Properties predicted by machine learning for real and hypothetical materials.

We ran ML-r2SCAN with HSE06 band edges on Ti5Sn3 on AlGaN2(10-10) (remark: this method failed a lab check) and found that its n-type SBH is 1.38 eV.
We ran ML-r2SCAN+rVV10 on Fr3Ta2LuS11 (space group P21/c) and found that its CBM effective mass is 2.62 m0.
When MnCo8Ni3Pt7 (space group C222_1) is calculated with ML-r2SCAN meta-GGA, the Drude plasma energy ħΩ_p is 4.88 eV.
We ran ML-r2SCAN with HSE06 band edges on a carbon atom occupying a silicon lattice site in MgSiP2 (space group I-42d) (in the growth that favours it most) (remark: further charges may be stable) and found that its defect formation enthalpy with the Fermi energy at midgap is 2.32 eV.